Surrogate-model predictions

With ML-predicted HSE06, we obtain for As on Si's site next to interstitial vanadium (V, which isn't a vacancy) in diamond cubic Si [Fd-3m] a complex binding energy (energy cost of separating the pair) for As_{Si}^+ + vanadium_{i}^0 + e⁻ → (As_{Si}–vanadium_{i})^0 of 0.49 eV.

Calculations on the Cl-Br pair (Cl_{N}–Br_{N}) in wurtzite GaN with ML-estimated HSE06 yield a complex binding energy (energy cost of separating the pair) for Fermi energy at the conduction band edge of 0.15 eV.

With surrogate r2SCAN, we obtain for migration of the Si interstitial in HfO2 [Pca21] (polar orthorhombic, q = +2) a migration barrier of 1.74 eV.

Calculations on Ti on Al's site next to interstitial C in wurtzite AlN [P63mc] with ML-predicted HSE06 yield a complex binding energy (energy cost of separating the pair) for Fermi energy at the conduction band edge of 0.65 eV.

Calculations on the Hf-Be pair (Hf_{Si}–Be_{Si}) in low quartz (SiO2) with ML-predicted HSE06 yield a complex binding energy (energy cost of separating the pair) for Be_{Si}^- + Hf_{Si}^0 → (Be_{Si}–Hf_{Si})^- of 0.58 eV.

With ML-estimated HSE06, we obtain for the Cl-Ag pair (Cl_{C}–Ag_{Si}) in 4H-SiC [P63mc] (remark: shallow levels aren't counted) an acceptor level (0/-) above E_v of 2.19 eV.

With surrogate HSE06, we obtain for Sn on Zr's site next to Te on O's site in monoclinic ZrO2 [P21/c] a complex binding energy (energy cost of separating the pair) for Sn_{Zr}^0 + Te_{O}^2+ → (Sn_{Zr}–Te_{O})^2+ of 0.64 eV.